## PtTiV<sub>2</sub>(0 1 0) surface (space group Ama2, #40)
ML-r²SCAN results
r²SCAN adsorption energy of CO: -3.06 eV

## Fm-3m Ca(110) on F-43m TiPtGe(110)
ML-r2SCAN+rVV10 with HSE06 band edges results
remark: this method failed a lab check
n-type Schottky barrier: 0.91 eV

## IrO<sub>6</sub>Pb<sub>2</sub>Ti (space group P2<sub>1</sub>/c, #14)
ML-r²SCAN results
remark: without LO-TO splitting
maximum zone-center phonon frequency (no LO-TO splitting): 716 cm-1

## amorphous Ti<sub>0.37</sub>Pb<sub>0.28</sub>La<sub>0.22</sub>Bi<sub>0.13</sub>O<sub>1.54</sub>
ML-r2SCAN+rVV10 results
remark: a learned potential made the glass
formation energy per atom: -2.74 eV atom⁻¹

## amorphous Ti<sub>0.58</sub>Al<sub>0.42</sub>O<sub>1.79</sub>
ML-r2SCAN+rVV10 results
remark: a learned potential made the glass
formation energy per atom: -3.26 eV atom⁻¹

## AgCuF<sub>3</sub> (space group C2/m, #12)
ML-r²SCAN results
m<sub>h</sub>*: 5.7 m_0

## amorphous Ba59Bi41 oxynitride with 48% N
ML-r2SCAN+rVV10 results
remark: a learned potential made the glass
modulus of elasticity in tension: 29.9 GPa

## P21/m TaSe3(10-1) on P-3m1 CaMg2N2(0001)
ML-r2SCAN+rVV10 results
remark: this method failed a lab check
W<sub>sep</sub>: 0.62 J/m^2